WSiP₃ (space group P3m1), temperature: 300
functional: ML-r2SCAN+rVV10
r2SCAN-BTE orientationally averaged lattice thermal conductivity at 300 K in the isotopically pure limit: 69 W/mK

Te₂Ge₃ (space group P6₃/mmc)
functional: ML-r²SCAN
ΔHf: 0.1 eV/atom